Rough figures, taken from calculations and perturbed at random.

Based on approximate r²SCAN, the ΔE_seg (bulk Si → interface) for interstitial fluorine at the interface of germanium grown on (110)-oriented silicon (areal density 1.59 × 10¹⁴ cm⁻²) is estimated at 0.01 eV.
Within the approximate HSE approximation, the impurity segregation energy (interface minus bulk Al0.25Ga0.75N) for interfacial N-site C in the Al0.25Ga0.75N/GaN(0001) heterostructure (areal density 2.85 × 10¹⁴ cm⁻²) takes the value -0.32 eV.
Next is Cu as an interstitial at the interface of GaAs on Ge(001) (0.78×10¹⁴ per cm²) (remark: another sort of site lies lower), where approximate r²SCAN puts the impurity segregation energy (interface minus bulk GaAs) at about -0.29 eV.
If approximate HSE is used for Cu as an interstitial at the interface of In0.5Ga0.5P on GaAs(001) (1.56×10¹⁴ per cm²), the resulting impurity segregation energy (interface minus bulk GaAs) is -0.08 eV.
Property: impurity segregation energy (interface minus bulk GaN); system: Se in place of N at the interface of Al0.25Ga0.75N on GaN(0001) (2.85×10¹⁴ per cm²); approximate r²SCAN value: 0.02 eV.
The impurity segregation energy (interface minus bulk In0.5Ga0.5P) that approximate r²SCAN assigns to Cd in place of Ga or In at the interface of In0.5Ga0.5P on GaAs(001) (0.78×10¹⁴ per cm²) is about -0.12 eV.
For zinc substituted for germanium or silicon at the interface of Ge grown on Si(001) (areal density 0.84 × 10¹⁴ cm⁻²), approximate r²SCAN gives the ΔE_seg (bulk Ge → interface) as about 0.1 eV.
Density functional theory with approximate r²SCAN puts the impurity segregation energy (interface minus bulk In0.25Ga0.75As) for interfacial Ge occupying Ga or In lattice sites in the In0.25Ga0.75As/GaAs(001) heterostructure (areal density 1.56 × 10¹⁴ cm⁻²) at 0.09 eV.
If approximate r²SCAN is used for the Si0.75Ge0.25/Si(110) heterojunction with Al on an interfacial Ge or Si site (areal density 0.6 × 10¹⁴ cm⁻²) (remark: the alloy is an ordered stand-in), the resulting ΔE_seg (bulk Si → interface) is about -0.2 eV.
Approximate r²SCAN predicts the impurity segregation energy (interface minus bulk GaAs) for interfacial N occupying As or P lattice sites in the In0.5Ga0.5P/GaAs(001) heterostructure (areal density 1.56 × 10¹⁴ cm⁻²) to be -0.2 eV.
